Machine-learning estimates, not calculations

Rb2HgO2(101) (I4/mmm) covered by FeP2(101) (Pnnm) by ML-estimated r²SCAN+rVV10 -> work of separation 0.33 J m⁻²
Re(10-11) (P63/mmc) covered by CoSi(100) (P213) by ML-estimated r²SCAN+rVV10 -> work of separation 4.81 J m⁻²